Estimates, from a fitted model

ML-estimated heat of formation [eV/atom]
Rb$_{2}$NaCu$_{2}$H$_{5}$C$_{4}$O$_{14}$: -1.47
SrMg$_{0.4}$Zn$_{1.6}$N$_{2}$: -0.61
cerium(III) oxyfluoride (CeOF): -4.15
Y$_{2}$Zn$_{2}$O$_{5}$: -2.97
KCrBr4: -1.36
caesium metaphosphate (CsPO$_{3}$): -2.58
TbOF: -4.21
BaH$_{12}$O$_{6}$Br$_{2}$ (P321, trigonal): -1.27
AuI3 (P21/c): -0.06
SrTaN2 (R-3m): -1.50
K$_{6}$Ti$_{2}$S$_{7}$: -1.52
HfAl$_{0.5}$Pd$_{2.5}$: -0.92
O$_{3}$Ga: -1.22
Li2ZrS3: -1.73
Pb$_{3}$Yb$_{4}$O$_{9}$: -2.76
antimony(V) fluoride (SbF$_{5}$): -2.26